Surrogate-model predictions

| crystal | symmetry | case | theory | binding energy (positive if they attract) (Al_Hf(-1) + K_i(+1) → Al_Hf–K_i(0)) [eV] |
|---|---|---|---|---|
| monoclinic HfO2 | P21/c | nearest-neighbor pair of an extra, interstitial K atom and Al in place of one Hf atom | ML-predicted HSE06 | 1.06 |